Formula	Symmetry	Theory	First-moment Debye temperature [K]
Mg2CrO3Br	P4/nmm	ML-r²SCAN+U	667
UTiNb2Se10	Fddd	ML-r²SCAN	295
Al6Cd3Ru3O19	P21	ML-r²SCAN	789
Sr2CaB24Sb	P63, #173	ML-r²SCAN	1162
magnesium cobalt chromium selenide (Mg2Co3CrSe8)	R-3m, #166	ML-r²SCAN	374
barium calcium telluride (BaCaTe2)	P4/nmm, #129	ML-r²SCAN+rVV10	194
Zr2Hg2TeSe6	P32, #145	ML-r²SCAN+rVV10	237
SbAcO4	I41/amd, #141	ML-r²SCAN	627
MoAsF6	R-3, #148	ML-r²SCAN	521
K9Na2LiScI9Cl6	P-3m1, #164	ML-r²SCAN+rVV10	211
strontium iron gallium oxide (Sr2FeGaO5)	Imma, #74	ML-r²SCAN+U	583
B3MoO6	R-3, #148	ML-r²SCAN+U	1212
Gd3NiInS7	P63	ML-r²SCAN	354
CrWCN	P-3m1, #164	ML-r²SCAN	794
InBSe2	P-421m, #113	ML-r²SCAN	439
CuSnF6	R-3	ML-r²SCAN	536
actinium fluoride (AcF3)	Cmcm, #63	ML-r²SCAN+rVV10	425
La2ZrTeRh3Se2	C2/c, #15	ML-r²SCAN	249
BaSr2B6O12	Cccm, #66	ML-r²SCAN+U	1113
Sn2GaGeN	P21/m	ML-r²SCAN	382
Ag2GeSeS2	Imm2, #44	ML-r²SCAN	306
Mn3GeN	Pm-3m, #221	ML-r²SCAN	460
Y4CoGa12 intermetallic	Im-3m, #229	ML-r²SCAN	274
Fr2Tl3SnAs3O12	Amm2, #38	ML-r²SCAN	589
C16H12MnSb8	C2/c, #15	ML-r²SCAN+rVV10	1731
cadmium beryllium tin telluride (Cd2BeSn3Te6)	C2/m, #12	ML-r²SCAN+rVV10	210
SrAuSn intermetallic	F-43m, #216	ML-r²SCAN	171
magnesium cobalt chromium oxide (MgCoCr4O8)	F-43m, #216	ML-r²SCAN+U	793
NbCoBi intermetallic	F-43m, #216	ML-r²SCAN	275
bismuth silver sulfide (BiAgS2)	Pnma, #62	ML-r²SCAN+rVV10	277
strontium indium sulfide (Sr2In2S5)	P-3m1, #164	ML-r²SCAN+rVV10	343
Nb3Mo2O12	Pbcn	ML-r²SCAN	700